Surrogate-model predictions

Within ML-predicted r2SCAN+rVV10, P-6m2 NbN(10-10)/R32 Ni3S2(01-12) is found to have a work of separation of 2.39 J m⁻².
Within ML-predicted r2SCAN+rVV10, P-6m2 WN(10-12) on P6/mmm SrAg5(10-10) is found to have a work of separation of 2.73 J m⁻².
Within ML-predicted r2SCAN+rVV10, Cmcm AgCuS(001)/Fm-3m HgF2(111) is found to have a work of separation of 1.34 J m⁻².
Within ML-predicted r2SCAN+rVV10, Pnma NiGe(101)/Cmcm ScGe(111) is found to have a work of separation of 2.57 J m⁻².